Estimated by a model fitted to DFT

NbRu (110) [P4/mmm] on an AuSn (10-10) [P63/mmc] substrate by ML-estimated r2SCAN+rVV10 -> work of separation 2.77 J/m²
MoO2 (010)–CuAu (101) interface by ML-estimated r2SCAN+rVV10 (remark: this method has passed no lab check, and failed one on pairs that react) -> work of separation 0.85 J/m²
NbFeSb (100) [F-43m] on a Ba2SnO4 (001) [I4/mmm] substrate by ML-estimated r2SCAN+rVV10 -> work of separation 1.42 J/m²
I4/mcm Mo5Si3(100) on Fm-3m Pt(100) by ML-estimated r2SCAN+rVV10 -> work of separation 5.19 J/m²
C2/m Ni3Sn4(001) on Pmmm KAuO2(010) by ML-estimated r2SCAN+rVV10 (remark: this method failed a lab check: work of separation) -> work of separation 0.35 J/m²
MoO3 (100)–K (110) interface by ML-estimated r2SCAN+rVV10 (remark: this method failed a lab check: a work of adhesion's change between two substrates) -> work of separation 2.19 J/m²
Fm-3m LaH2(110) on Fm-3m HoN(100) by ML-estimated r2SCAN+rVV10 (remark: this method failed a lab check: work of separation) -> work of separation 1.13 J/m²
KLaS2 (10-14) [R-3m] on a Ge (100) [Fd-3m] substrate by ML-estimated r2SCAN+rVV10 -> work of separation 0.73 J/m²
Pd (100) [Fm-3m] on a BaTiO3 (010) [Amm2] substrate by ML-estimated r2SCAN+rVV10 (remark: this method failed a lab check: work of separation) -> work of separation 1.28 J/m²
WC (10-10) [P-6m2] on a PdP2O6 (010) [Pmna] substrate by ML-estimated r2SCAN+rVV10 (remark: this method failed a lab check: work of separation) -> work of separation 0.99 J/m²
Al (111) [Fm-3m] on an Ag2F (01-11) [P-3m1] substrate by ML-estimated r2SCAN+rVV10 -> work of separation 1.99 J/m²
YSi (010) [Cmcm] on a KLaS2 (0001) [R-3m] substrate by ML-estimated r2SCAN+rVV10 (remark: this method failed a lab check: work of separation) -> work of separation 0.28 J/m²
V3Ge (111) [Pm-3n] on a Ni3Sn4 (001) [C2/m] substrate by ML-estimated r2SCAN+rVV10 -> work of separation 3.27 J/m²
Co (110) [Fm-3m] on a Li2CN2 (100) [I4/mmm] substrate by ML-estimated r2SCAN+rVV10 (remark: this method failed a lab check: work of separation) -> work of separation 1.04 J/m²
Ta3AlC2 (0001) [P63/mmc] on an YGe (001) [Cmcm] substrate by ML-estimated r2SCAN+rVV10 -> work of separation 2.97 J/m²
ScAs (100) [Fm-3m] on a Mg2Si (111) [Fm-3m] substrate by ML-estimated r2SCAN+rVV10 (remark: this method failed a lab check: work of separation) -> work of separation 1.01 J/m²
TmMg (100) [Pm-3m] on a TiGa3 (001) [I4/mmm] substrate by ML-estimated r2SCAN+rVV10 -> work of separation 3.18 J/m²
Ni3C (01-12) [R-3c] on a WP2 (010) [Cmc21] substrate by ML-estimated r2SCAN+rVV10 -> work of separation 3.28 J/m²
AuSn (10-10) [P63/mmc] on a Ta2GaC (0001) [P63/mmc] substrate by ML-estimated r2SCAN+rVV10 -> work of separation 3.18 J/m²
Y2Ti2O7 (100) [Fd-3m] on a SiO2 (01-11) [P3221] substrate by ML-estimated r2SCAN+rVV10 -> work of separation 2.08 J/m²
Pt2Te3 (0001) [R-3m] on a WSi2 (110) [I4/mmm] substrate by ML-estimated r2SCAN+rVV10 -> work of separation 1.19 J/m²
Sr3BiN (100) [Pm-3m] on a SrMoO4 (112) [I41/a] substrate by ML-estimated r2SCAN+rVV10 -> work of separation 0.86 J/m²
Im-3m Mo(100) on P21/m Ta2Se3(10-1) by ML-estimated r2SCAN+rVV10 -> work of separation 2.12 J/m²
BaTiO3 (100) [P4mm] on an AlP (100) [F-43m] substrate by ML-estimated r2SCAN+rVV10 -> work of separation 1.88 J/m²